## Cr$_{3}$Rb$_{2}$Te$_{6}$ [C2/m, No. 12]
ML-r²SCAN+rVV10 results
density of states at the Fermi energy including spin-orbit interaction: 0.29 per eV per atom